To the reader: each result here is what a machine-learned model estimates the named functional would give, not a calculation or measurement. Some random noise has been added.

For the complex binding energy (sum of the two neutral formation energies minus that of the neutral pair) of Ni substituting for W directly beside Sb at a site normally held by S in 1L WS2, ML-predicted DFT-HSE06 yields about 1.2 eV.
In the ML-predicted DFT-HSE06 description of Vac_Ga–Ti_Ga in GaInO4Zn (P2/m, alloy with ordered site occupancy), the E_bind (neutral pair from neutral constituents, isolated defects minus complex) is 2.93 eV.
In the ML-predicted DFT-HSE06 description of the indium–cobalt complex (In(Hf)–Co(Si)) in hafnium silicate (HfSiO4) (I41/amd), the Eb for neutral defects (positive if bound) is 0.9 eV.
The ML-predicted DFT-HSE06 functional places the binding energy of the complex for neutral defects (positive = bound) for the La–vacancy complex (La_Ga–V_N) in wurtzite gallium nitride at 1.4 eV.
The ML-predicted DFT-HSE06 prediction for the binding energy (positive if they attract) (between neutral defects) of the Co$_{W}$-P$_{Se}$ complex in 2H-WSe$_2$ is 0.6 eV.
Q: What is the ML-predicted DFT-HSE06 binding energy E$_b$ for neutral defects (positive means attraction) for Mo on Ge's site next to S on O's site in rutile GeO2 (P42/mnm)? A: 1.1 eV.
Modelling Nb_i-Ta_i in zincblende gallium phosphide (F-43m, cubic) with ML-predicted DFT-HSE06, one finds that the binding energy for neutral pair from neutral constituents (isolated defects minus complex) is 1.6 eV.
The ML-predicted DFT-HSE06 prediction for the binding energy (positive if they attract) (between neutral defects) of a nearest-neighbor P_{O}–Liᵢ pair in baddeleyite (zirconia) is 2.12 eV.
Our ML-predicted DFT-HSE06 estimate of the binding energy Eb (positive means attraction) for neutral defects for Sn on Y's site next to interstitial Cu in cubic Y2O3 (Ia-3) is 0.0 eV.
ML-predicted DFT-HSE06 puts the defect binding energy (pair and separate parts all uncharged, positive means bound) for the As-on-S substitution with one Co atom adsorbed on the sheet as its nearest neighbour in 1L MoS2 at 2.1 eV.
The predicted binding energy (positive if they attract) (between neutral defects) for the (Nb_Ti + Si_O) complex in rutile (TiO2), using ML-predicted DFT-HSE06, is 0.3 eV.
Estimated complex binding energy (positive = bound) for neutral defects for Te substituting for O paired with the Ni interstitial in rutile TiO₂ (ML-predicted DFT-HSE06): about -0.07 eV.
Next is the (Zr_Y + Bi_O) complex in cubic Y2O3, where ML-predicted DFT-HSE06 puts the Eb (positive if bound) for neutral defects at 2.9 eV.
Density functional theory with ML-predicted DFT-HSE06 puts the binding energy Eb (isolated defects minus complex) for neutral defects for B on Zn's site next to Sb on S's site in zinc-blende ZnS (F-43m) at 3.1 eV.
Next is the Mg_{Ga}–Te_{As} complex in CuAu-type InGaAs2 (an ordered alloy), where ML-predicted DFT-HSE06 puts the binding energy (positive if they attract) (between neutral defects) at 1.8 eV.
Estimated defect-pair binding energy (all species neutral, positive for attraction) for an adsorbed O atom as a nearest neighbour of Se on the Mo sublattice in 1L MoTe2 (ML-predicted DFT-HSE06): 0.3 eV.
